{"formula": "SiGe (Ge content 68.75%)/SiGe (Ge content 3.125%) heterostructure, pseudomorphic on Si₀.₇₅Ge₀.₂₅(001)", "xc": "ML-HSE06 with spin–orbit coupling", "remark": "this method failed a lab check", "conduction band step from Si₀.₃₁₂₅Ge₀.₆₈₇₅ to Si₀.₉₆₈₇₅Ge₀.₀₃₁₂₅ [eV]": -0.38}
{"formula": "In₀.₈₁₂₅Al₀.₁₈₇₅As₀.₇₅Sb₀.₂₅/In₀.₁₈₇₅Al₀.₁₂₅Ga₀.₆₈₇₅Sb heterostructure, pseudomorphic on In₀.₀₆₂₅Ga₀.₉₃₇₅Sb(001)", "xc": "ML-HSE06 with spin–orbit coupling", "remark": "this method failed a lab check", "conduction band step from In₀.₈₁₂₅Al₀.₁₈₇₅As₀.₇₅Sb₀.₂₅ to In₀.₁₈₇₅Al₀.₁₂₅Ga₀.₆₈₇₅Sb [eV]": 0.63}
{"formula": "In0.375Al0.5625Ga0.0625P/GaAs0.625P0.375 on GaAs(001)", "xc": "ML-HSE06 with spin–orbit coupling", "remark": "this method failed a lab check", "conduction band step from In₀.₃₇₅Al₀.₅₆₂₅Ga₀.₀₆₂₅P to GaAs₀.₆₂₅P₀.₃₇₅ [eV]": 0.14}
{"formula": "InGaAs (In content 25%)/InAlP (In content 50%) heterostructure, pseudomorphic on GaAs(110)", "xc": "ML-HSE06 with spin–orbit coupling", "remark": "this method failed a lab check", "conduction band step from In₀.₂₅Ga₀.₇₅As to In₀.₅Al₀.₅P [eV]": 0.32}
{"formula": "InAlAs (In content 50%)/Al₀.₁₂₅Ga₀.₈₇₅As₀.₇₅P₀.₂₅ heterostructure, pseudomorphic on Hg₀.₃₇₅Mg₀.₆₂₅S(001)", "xc": "ML-HSE06 with spin–orbit coupling", "remark": "this method failed a lab check", "conduction band step from In₀.₅Al₀.₅As to Al₀.₁₂₅Ga₀.₈₇₅As₀.₇₅P₀.₂₅ [eV]": 0.05}
{"formula": "GaAs/In₀.₁₂₅Al₀.₈₁₂₅Ga₀.₀₆₂₅As₀.₈₁₂₅P₀.₁₈₇₅ heterostructure, pseudomorphic on AlP₀.₃₁₂₅Sb₀.₆₈₇₅(001)", "xc": "ML-HSE06 with spin–orbit coupling", "remark": "this method failed a lab check", "conduction band step from GaAs to In₀.₁₂₅Al₀.₈₁₂₅Ga₀.₀₆₂₅As₀.₈₁₂₅P₀.₁₈₇₅ [eV]": 0.45}
{"formula": "InAlP (In content 68.75%)/AlAs heterostructure, pseudomorphic on GaSb(110)", "xc": "ML-HSE06 with spin–orbit coupling", "remark": "this method failed a lab check", "conduction band step from In₀.₆₈₇₅Al₀.₃₁₂₅P to AlAs [eV]": 0.24}
{"formula": "MgSeTe (Te content 75%)/MgSeTe (Te content 25%) heterostructure, pseudomorphic on GaSb(001)", "xc": "ML-HSE06 with spin–orbit coupling", "remark": "this method failed a lab check", "conduction band step from MgSe₀.₂₅Te₀.₇₅ to MgSe₀.₇₅Te₀.₂₅ [eV]": -0.32}